Estimates, from a fitted model

Columns: ML-estimated band-gap energy [eV]; ML-estimated static dielectric constant; ML-estimated Debye temperature θ_D [kelvin]; ML-estimated bulk modulus [gigapascals]; ML-estimated mean atomic volume [Å^3]
Cs9Bi13S24: 1.31 42.3 160 25.7 31.5
orthorhombic CdSc3LiS6 [No. 62]: 2.37 15.6 340 72 20.6
EuCrHO5: 2.12 10.5 340 69 12.42
Na4Sb2O7: 3.68 8.9 420 72 12.70
RbCd4In5S12: 2.34 12.9 220 47.2 24.2
In0.5Al0.12P0.9Ga0.38As0.1: 1.93 12.0 350 76 23.0
Eu0.95Ba0.05S: 1.73 12.9 270 59 27.0
Zn0.15Ba2.85Dy2P4S16: 3.30 10.2 240 34.0 24.7
AsHg: 0.55 24.6 150 39.8 24.3
Mg0.2Cd0.8Se: 2.16 8.9 190 52 27.6
Al2S5PbHg: 2.55 22.0 220 39.4 23.1
Na2Ta12Si3PtS26: 0.59 14.5 280 88 18.85
Li0.5Zn0.4Ge1.6Ga0.5N3: 3.39 9.8 590 150 11.47
RbTaSn6W4O21: 2.74 26.5 240 36.0 16.53
Pr2Sc4Zn3S12: 2.13 16.8 330 77 21.5
Zr0.8Hf0.2Se2: 1.00 40.2 210 36.1 25.0